Values estimated by a neural network for materials that may not exist (not first-principles results)

formula & symmetry & method & result \\
\hline
Na2CdCl4 & Pbam & ML-DFT (r2SCAN) & ion-clamped dielectric constant 2.81 \\
strontium molybdate & I4$_1$/a & ML-DFT (r2SCAN) & ion-clamped dielectric constant 3.50 \\
ordered Sn$_{0.25}$Si$_{0.75}$O$_2$ & Immm & ML-hybrid DFT (HSE06) & ion-clamped dielectric constant 3.42 \\
Ni2AlO2(BO3) & Pbam & ML-hybrid DFT (HSE06) & ion-clamped dielectric constant 3.58 \\
SrCuScSe3 & P21/m & ML-r²SCAN and r²SCAN+rVV10 & ion-clamped dielectric constant 7.28 \\
calcium metaniobate & C2/m & ML-DFT (r2SCAN) & ε$_{elec}$ from r2SCAN 4.00 \\
TlNbSeBr$_4$ & C2 & ML-hybrid DFT (HSE06) & ion-clamped dielectric constant 5.29 \\
ordered Ba$_{0.5}$Ca$_{0.5}$SnTeO$_6$ & P312 & ML-DFT (r2SCAN) & ion-clamped dielectric constant 3.20 \\
beryllium silicon nitride & I-42d & ML-r²SCAN and HSE06 & ion-clamped dielectric constant 4.22 \\
ordered Ra$_2$SrHf$_{3.5}$Ti$_{2.5}$O$_{15}$ & P-1 & ML-DFT (r2SCAN) & ion-clamped dielectric constant 4.72 \\
C13H14N4O4 & P-1 & ML-hybrid DFT (HSE06) & ion-clamped dielectric constant 2.94 \\
BaSb$_2$MnS$_5$ & P-1 & ML-r²SCAN and PBEsol+U & ion-clamped dielectric constant 8.6 \\
NaMgSb & P4/nmm & ML-r²SCAN and r²SCAN+rVV10 & ion-clamped dielectric constant 7.93 \\
Cs2AcF5 & P21/c & ML-DFT (r2SCAN) & ε$_{elec}$ from r2SCAN 2.27 \\
ScSbO4 & C2/c & ML-DFT (r2SCAN) & ε$_{elec}$ from r2SCAN 4.41 \\
scandium borate & R-3c & ML-HSE06, on the structure from r²SCANh & ε$_∞$ (HSE06) 3.37 \\
CaCuO2 & Pnma & ML-hybrid DFT (HSE06) & ion-clamped dielectric constant 4.53 \\
NaInSe$_2$ & I-42d & ML-DFT (r2SCAN) & ε$_{elec}$ from r2SCAN 4.85 \\
InAlIrO$_6$ & P-31c & ML-hybrid DFT (HSE06) & ion-clamped dielectric constant 6.74 \\
SrFe$_5$O$_8$ & F-43m & ML-hybrid DFT (HSE06) & ion-clamped dielectric constant 6.07 \\
TiGeRuO$_6$ & P-1 & ML-hybrid DFT (HSE06) & ion-clamped dielectric constant 6.33 \\
BeIn$_2$Se$_4$ & C2/m & ML-DFT (r2SCAN) & ε$_{elec}$ from r2SCAN 8.2 \\
MgAl$_3$ZrN$_5$ & R3m & ML-hybrid DFT (HSE06) & ion-clamped dielectric constant 5.21 \\
Rb$_2$LiNbSe$_4$ & Fddd & ML-DFT (r2SCAN) & ε$_{elec}$ from r2SCAN 4.03 \\
C$_{16}$H$_{17}$NO$_5$ & P-1 & ML-r²SCAN and r²SCAN+rVV10 & ion-clamped dielectric constant 2.93 \\
InCu$_7$SiO$_8$ & Pbca & ML-hybrid DFT (HSE06) & ion-clamped dielectric constant 4.90 \\
Ca$_4$Be$_4$SiP$_6$N$_6$ & P-1 & ML-DFT (r2SCAN) & ε$_{elec}$ from r2SCAN 6.55 \\
ordered Ba$_{1.5}$Sr$_{0.5}$ZnSi$_2$O$_7$ & P-1 & ML-DFT (r2SCAN) & ion-clamped dielectric constant 2.93 \\
Ca$_2$ThTi$_2$O$_8$ & R-3m & ML-DFT (r2SCAN) & ion-clamped dielectric constant 4.29 \\
CsGdSe$_2$ & R-3m & ML-r²SCAN+rVV10 and HSE06 & ion-clamped dielectric constant 5.03 \\
H$_{28}$Pt$_{11}$C$_{11}$S$_4$O$_4$ & C222 & ML-r²SCAN and r²SCAN+rVV10 & ion-clamped dielectric constant 5.73 \\
PbHfTiSnO$_6$ & Imm2 & ML-DFT (r2SCAN) & ion-clamped dielectric constant 5.86 \\